Every entry in this file is a machine-learned estimate of what the listed functional would return, not a calculated or measured result. Some random noise has been added.

Within the ML-estimated HSE06 approximation, the Eb (neutral defects, isolated defects minus complex) for Te on O's site next to interstitial Ta in rutile SnO2 (P42/mnm) takes the value about 0.20 eV.
For one C atom in place of a host Se atom and As at a site normally held by W side by side in 1L WSe2, the defect binding energy (pair and separate parts all uncharged, positive means bound) at the ML-estimated HSE06 level of theory is 0.7 eV.
The predicted binding energy (positive if they attract) (between neutral defects) for a palladium atom occupying a magnesium lattice site complexed with an interstitial vanadium atom in rock-salt magnesium monoxide, using ML-estimated HSE06, is 4.7 eV.
Going by ML-estimated HSE06, the pair binding energy (neutral defects, > 0 is attractive) for Cl on P's site next to Y on Ga's site in zinc-blende GaP (F-43m) should be 0.56 eV.
In the case of one Pt atom adsorbed on the sheet adjacent to one W atom adsorbed on the sheet in 1L MoSe2, the pair binding energy (energy of the isolated neutral defects minus that of the neutral pair) from ML-estimated HSE06 is about 0.8 eV.
ML-estimated HSE06 predicts the association energy for neutral pair from neutral constituents (> 0 is attractive) for the arsenic-sulfur pair (As_F–Sᵢ) in cubic calcium difluoride to be 4.2 eV.
The value we adopt for the ML-estimated HSE06 pair binding energy (neutral defects, positive = bound) of the Se-Fe pair (Se_O–Feᵢ) in rock-salt MgO is about 1.0 eV.
Note that the ML-estimated HSE06 pair binding energy for neutral defects (positive means attraction) for the S_O-Ta_Sc complex in cubic scandium oxide (Ia-3) is 0.3 eV.
The predicted pairing energy (positive = bound) for neutral defects for S on C's site next to interstitial Ta in 3C-SiC (F-43m), using ML-estimated HSE06, is -0.3 eV.
Here the binding energy (positive if they attract) (between neutral defects) for the vacancy–hydrogen complex (v(O)–Hᵢ) in rutile GeO₂ (P4₂/mnm, No. 136) is given by ML-estimated HSE06 as 1.33 eV.
Based on ML-estimated HSE06, the binding energy of the complex for neutral defects (positive if bound) for vanadium at an interstitial site adjacent to P replacing S in molybdenite (moly disulfide) (P6₃/mmc) is estimated at about 2.0 eV.
For a system consisting of a vacancy of Ga next to Li on Ga's site in zinc-blende GaP (F-43m), the ML-estimated HSE06 binding energy (positive if they attract) (between neutral defects) is 0.6 eV.
The value we adopt for the ML-estimated HSE06 E_b (positive means attraction) for neutral defects of a S dopant on an O site adjacent to the H interstitial in wurtzite beryllium monoxide (P6_3mc, no. 186) is about 0.1 eV.
Based on ML-estimated HSE06, the binding energy E_b (neutral pair from neutral constituents, isolated defects minus complex) for a nearest-neighbor N_i–Mo_Y pair in cubic yttrium oxide (Ia-3, #206) is estimated at 3.09 eV.
With the ML-estimated HSE06 functional, the binding energy (positive if they attract) (between neutral defects) for a manganese–platinum defect pair (Mn_i–Pt_i) in IGZO (P2/m, monoclinic, chemically ordered alloy) works out to 1.3 eV.
